Wherever a method is named below, the value is a machine-learned estimate of what it would give, not a calculation or measurement. Some random noise has been added.

What does estimated DFT-HSE06 give for the pair binding energy for neutral pair from neutral constituents (energy released on pairing) of a Bi_O-Sc_Ge pair in α-quartz germanium(IV) oxide (P3₁21)? 2.9 eV.
Within the estimated r2SCAN+rVV10 approximation, the relaxed film-substrate work of separation for Si-terminated Ti₃SiC₂(0001) covered first with 0.38 ML of sulfur and then with NiAl(110) (remark: this method has passed no lab check, and failed one on pairs that react) takes the value 1.1 J/m².
In this work, the segregation energy (negative when the best interface site is more stable than a site inside the semiconductor) for an extra nitrogen atom between lattice sites at the buried interface of Be-covered Ge(111) (remark: an idealized interface) at the estimated DFT-r2SCAN level is -2.53 eV.
Note that the estimated DFT-HSE06 binding energy (positive if they attract) (between neutral defects) for the (Cd<sub>Hf</sub> + F<sub>O</sub>) complex in monoclinic HfO<sub>2</sub> is 5.0 eV.
Using estimated DFT-HSE06, we find that the pairing energy (energy released on pairing) for neutral defects for a pair made of P on the B site and Na on the B site (PB–NaB) in hexagonal boron nitride is about 4.7 eV.
The relaxed separation energy per unit area that estimated r2SCAN+rVV10 assigns to a film of Cr(110) on Y₂O₃(110) with 5.1e14 atoms/cm² of sulfur at the interface (remark: this method failed a lab check: a work of adhesion's change between two substrates) is about 0.4 J/m².
For reference, the estimated DFT-r2SCAN interfacial dopant segregation energy for ScGa on SiGe(110) with a single arsenic atom replacing Si at the interface (remark: an idealized interface) is -1.34 eV.
System: the C-Ga pair (CSe–GaW) in 2H-WSe₂; functional: estimated DFT-HSE06; pairing energy (neutral defects, positive if bound): 1.1 eV.
Based on estimated DFT-r2SCAN, the interfacial work of separation (both surfaces relaxed, impurity retained by the one that binds it more strongly) for Os(0001) on BeO(112̄0) with 8.6 chlorine atoms per square nanometre where the two meet (remark: not checked against measurements) is estimated at 0.0 J/m².
Q: What is the estimated DFT-r2SCAN segregation energy (negative when the best interface site is more stable than a site inside the semiconductor) for one selenium atom in place of a host Si atom at the interface that Si(110) forms with Pt₃In (remark: an idealized interface)? A: -2.5 eV.
The table lists the estimated DFT-HSE06 full dissociation energy (cost of separating the cluster into a vacancy and individual dopants, all neutral) for a vacancy whose nearest neighbours include two Ga and two Bi in diamond cubic Si (Fd-3m) as 6.6 eV.
Going by estimated r2SCAN+rVV10, the relaxed adhesion energy (work per area to split the interface, minimized over which surface keeps the impurity) for the Ni(001)/RuO₂(110) stack with sulfur at 2/3 monolayer coverage between the layers (remark: this method has passed no lab check, and failed one on pairs that react) should be 0.8 J/m².
